Estimates from a network trained on simulations (not simulated directly):

formula, space group, theory, SOC-corrected r2SCAN band gap [eV]
Ba5P2OSe, "Cmc21, No. 36", ML-r²SCAN + spin-orbit coupling, 1.06
Rb5KCl6, "C2/m, No. 12", ML-r²SCAN + spin-orbit coupling, 5.65
ordered HgSe0.75S0.25, "P-43m, No. 215", ML-r²SCAN + spin-orbit coupling, 0.00
Y3K4InO8, "R-3m, No. 166", ML-r²SCAN + spin-orbit coupling, 3.49
NaVF6, "R-3m, No. 166", ML-r²SCAN + spin-orbit coupling, 3.43
K2CeZnSe4, "P2/m, No. 10", ML-r²SCAN + spin-orbit coupling, 0.58
Ac3(SeO3)4F, "P63mc, No. 186", ML-r²SCAN + spin-orbit coupling, 4.70
K2GdAcSe4, I-4, ML-r²SCAN + spin-orbit coupling, 2.41
PaO2Br, "Cmcm, No. 63", ML-r²SCAN + spin-orbit coupling, 2.33
Bi2TeO5, "P21/c, No. 14", ML-r²SCAN + spin-orbit coupling, 2.49
Ca2IClF2, "P4/mbm, No. 127", ML-r²SCAN + spin-orbit coupling, 4.64
SrGeF6, "P42/mnm, No. 136", ML-r²SCAN + spin-orbit coupling, 7.16